# Neural-network predictions for materials that may not exist (not first-principles results)

With ML-r²SCAN, we obtain for N$_{4}$ScSnZr$_{2}$ [Imma] a smallest eigenvalue of the unscreened plasma frequency tensor of 3.03 eV.
Calculations on Mg$_{2}$SrZn$_{2}$ [P2$_{1}$/m] with ML-r²SCAN yield a smallest eigenvalue of the unscreened plasma frequency tensor of 3.94 eV.
With ML-r²SCAN, we obtain for Sr8GaSn2 [C2/m] a smallest eigenvalue of the unscreened plasma frequency tensor of 1.28 eV.
With ML-r²SCAN, we obtain for Ag$_{6}$Au$_{17}$Ni [P$\bar{6}$2m] a smallest eigenvalue of the unscreened plasma frequency tensor of 6.16 eV.
Calculations on NPt$_{3}$Se$_{8}$ [C2/m] with ML-r2SCAN+rVV10 yield a smallest eigenvalue of the unscreened plasma frequency tensor of 1.74 eV.
Calculations on AuPd$_{2}$Pt [Fmm2] with ML-r²SCAN yield a smallest eigenvalue of the unscreened plasma frequency tensor of 4.87 eV.
Calculations on BBa$_{2}$Co$_{2}$Pd$_{2}$ [C2/m] with ML-r²SCAN yield a smallest eigenvalue of the unscreened plasma frequency tensor of 1.43 eV.
With ML-r²SCAN, we obtain for VNi9In2 [P4/mmm] a smallest eigenvalue of the unscreened plasma frequency tensor of 1.99 eV.
Calculations on Ag$_{2}$InO$_{2}$ [R$\bar{3}$m] with ML-r²SCAN yield a smallest eigenvalue of the unscreened plasma frequency tensor of 1.93 eV.
With ML-r²SCAN, we obtain for Zr12RhIn3 [P4/mmm] a smallest eigenvalue of the unscreened plasma frequency tensor of 2.31 eV.
With ML-r2SCAN+rVV10, we obtain for AsSe$_{6}$Sn$_{2}$ [C2/m] a smallest eigenvalue of the unscreened plasma frequency tensor of 1.33 eV.
Calculations on CaGa$_{2}$MgNi [P4/nmm] with ML-r²SCAN yield a smallest eigenvalue of the unscreened plasma frequency tensor of 4.03 eV.
Calculations on FeIn$_{3}$ [P6$_{3}$/mmc] with ML-r²SCAN yield a smallest eigenvalue of the unscreened plasma frequency tensor of 2.90 eV.
Calculations on Y8In [I4/mmm] with ML-r²SCAN yield a smallest eigenvalue of the unscreened plasma frequency tensor of 1.68 eV.
With ML-r²SCAN, we obtain for F$_{2}$O$_{2}$Rh [P4$_{1}$2$_{1}$2] a smallest eigenvalue of the unscreened plasma frequency tensor of 0.68 eV.
With ML-r²SCAN, we obtain for B$_{2}$GeRu$_{5}$Zr$_{2}$ [P4/mbm] a smallest eigenvalue of the unscreened plasma frequency tensor of 2.43 eV.
With ML-r²SCAN, we obtain for As$_{2}$NbSbSn$_{3}$V$_{2}$ [Fmmm] a smallest eigenvalue of the unscreened plasma frequency tensor of 2.11 eV.
Calculations on B$_{16}$Ti$_{4}$V$_{11}$ [P6/m] with ML-r²SCAN yield a smallest eigenvalue of the unscreened plasma frequency tensor of 2.56 eV.
With ML-r²SCAN, we obtain for Ca$_{2}$Ga$_{4}$Ni$_{3}$Pt [P$\bar{4}$m2] a smallest eigenvalue of the unscreened plasma frequency tensor of 3.51 eV.
With ML-r²SCAN, we obtain for In$_{3}$Sn$_{2}$Zr$_{25}$ [R3] a smallest eigenvalue of the unscreened plasma frequency tensor of 1.95 eV.
Calculations on C$_{2}$In$_{3}$ [C2/m] with ML-r²SCAN yield a smallest eigenvalue of the unscreened plasma frequency tensor of 3.02 eV.
Calculations on ordered Ga$_{0.4}$Al$_{0.6}$ [C2/m] with ML-r²SCAN yield a smallest eigenvalue of the unscreened plasma frequency tensor of 9.66 eV.
Calculations on TiW$_{3}$Zn$_{8}$ [P3m1] with ML-r²SCAN yield a smallest eigenvalue of the unscreened plasma frequency tensor of 2.45 eV.
With ML-r²SCAN, we obtain for MnSi$_{3}$Sr$_{2}$ [Fmmm] a smallest eigenvalue of the unscreened plasma frequency tensor of 1.13 eV.